Properties predicted by machine learning for real and hypothetical materials:

When HfSi₂₆C₂₇ in F4̄3m is calculated with ML-DFT-r2SCAN, the electron band mass is 0.35 m_0.
We ran ML-r2SCAN+rVV10 on BaNbO₃(111) on top of TaO₂(100) (remark: this method failed a lab check) and found that its interfacial work of separation is 2.80 J m⁻².
When amorphous Ge36As29S32Se3 is calculated with ML-DFT-HSE06 (remark: a learned potential made the glass), the estimated energy gap excluding band tails is 1.86 eV.
We ran ML-r2SCAN+rVV10 with HSE06 band edges on a Mn atom occupying an In lattice site in SrIn₂Se₄ in Fddd (remark: further charges may be stable) and found that its (1+/0) thermodynamic transition level above the valence band edge is 0.46 eV.